compound; space group; system; functional; remark; E_f(q = +1, EF = E_VBM) [eV]
BaSiF6; R-3m; Ga on Si's site, in the growth that favours it most; ML-r2SCAN with HSE06 band edges; further charges may be stable; 0.91
kesterite SnZnCuAgSe4; -; H interstitial, defect formation energy minimized over growth conditions; ML-r2SCAN+rVV10 with HSE06 band edges; further charges may be stable; 1.03
Ge7S8; Imm2; F-for-S substitution, defect formation energy minimized over growth conditions; ML-r2SCAN+rVV10 with HSE06 band edges; further charges may be stable; 0.12
sillenite-type Bi12GeO20; -; N-for-Bi substitution, defect formation energy minimized over growth conditions; ML-r2SCAN with HSE06 band edges; further charges may be stable; 3.09
VCa3N3; Cmcm; Ge-for-N substitution, defect formation energy minimized over growth conditions; ML-r2SCAN with HSE06 band edges; further charges may be stable; 2.44
AlCdAsSe; R3m; Sm-for-Cd substitution, defect formation energy minimized over growth conditions; ML-r2SCAN+rVV10 with HSE06 band edges; further charges may be stable; 0.51
Au3NbTe4; P-43m; Cr on Nb's site, in the growth that favours it most; ML-r2SCAN+rVV10 with HSE06 band edges; further charges may be stable; 1.24
Mg2SiO4; P-3m1; B-for-Si substitution, defect formation energy minimized over growth conditions; ML-r2SCAN with HSE06 band edges; further charges may be stable; 1.55
HfS3; P2_1/m; N-for-S substitution, defect formation energy minimized over growth conditions; ML-r2SCAN+rVV10 with HSE06 band edges; further charges may be stable; 2.27
Al2Ca4Si2O11; C2; B-for-Si substitution, defect formation energy minimized over growth conditions; ML-r2SCAN with HSE06 band edges; further charges may be stable; 1.25
AgBiTe2; P-4m2; In-for-Ag substitution, defect formation energy minimized over growth conditions; ML-r2SCAN+rVV10 with HSE06 band edges; further charges may be stable; 0.40
CuAlCl4; P-42c; interstitial H, in the growth that favours it most; ML-r2SCAN with HSE06 band edges; further charges may be stable; 0.77
Na2TlInS4; P2/m; In vacancy, in the growth that favours it most; ML-r2SCAN+rVV10 with HSE06 band edges; further charges may be stable; 1.04
BaSrZn2O2Se2; P3m1; La on Sr's site, in the growth that favours it most; ML-r2SCAN with HSE06 band edges; further charges may be stable; -2.17
AlZnLa3S7; P6_3; Si-for-Al substitution, defect formation energy minimized over growth conditions; ML-r2SCAN with HSE06 band edges; further charges may be stable; -1.66
ZnMgS2; Pna2_1; Ce-for-Mg substitution, defect formation energy minimized over growth conditions; ML-r2SCAN with HSE06 band edges; further charges may be stable; -1.05
antifluorite Mg2C; -; B-for-C substitution, defect formation energy minimized over growth conditions; ML-r2SCAN with HSE06 band edges; further charges may be stable; 1.47
Cd2MnMg6Ca3S12; P312; F-for-S substitution, defect formation energy minimized over growth conditions; ML-r2SCAN with HSE06 band edges; further charges may be stable; -0.50
Al2Sr3P4; C2/c; Al self-interstitial, defect formation energy minimized over growth conditions; ML-r2SCAN with HSE06 band edges; further charges may be stable; 1.52
Mo4ThRb4O16; C2/c; Nb-for-Th substitution, defect formation energy minimized over growth conditions; ML-r2SCAN with HSE06 band edges; further charges may be stable; -1.46
SrO; P6_3/mmc; Co-for-Sr substitution, defect formation energy minimized over growth conditions; ML-r2SCAN with HSE06 band edges; further charges may be stable; -0.34
Ba3SiO5; I4/mcm; N-for-O substitution, defect formation energy minimized over growth conditions; ML-r2SCAN with HSE06 band edges; further charges may be stable; 1.15
Ba2GeO4; P21/c; Ho on Ba's site, in the growth that favours it most; ML-r2SCAN with HSE06 band edges; further charges may be stable; -2.57
Ag2BeSiS4; P222; Be on Ag's site, in the growth that favours it most; ML-r2SCAN with HSE06 band edges; further charges may be stable; -0.08
AlNbO4; C2/m; F on O's site, in the growth that favours it most; ML-r2SCAN with HSE06 band edges; further charges may be stable; -3.18
Mo2ZnO7; P2_1; H interstitial, defect formation energy minimized over growth conditions; ML-r2SCAN with HSE06 band edges; further charges may be stable; -2.26
Bi2Te3O12; P2_1/c; F-for-O substitution, defect formation energy minimized over growth conditions; ML-r2SCAN with HSE06 band edges; further charges may be stable; -1.73
Al6In4Ni5O20; Fd-3m; interstitial H, in the growth that favours it most; ML-r2SCAN with HSE06 band edges; further charges may be stable; -0.93
CdAlSbS; R3m; Se on Sb's site, in the growth that favours it most; ML-r2SCAN+rVV10 with HSE06 band edges; further charges may be stable; -0.23
Sc2Sr2O2Se3; C2/m; N-for-O substitution, defect formation energy minimized over growth conditions; ML-r2SCAN with HSE06 band edges; further charges may be stable; 1.58
LuTlTe2; R-3m; Sb-for-Te substitution, defect formation energy minimized over growth conditions; ML-r2SCAN+rVV10 with HSE06 band edges; further charges may be stable; 1.56
HfO2; Fm-3m; Li interstitial, defect formation energy minimized over growth conditions; ML-r2SCAN with HSE06 band edges; further charges may be stable; -2.12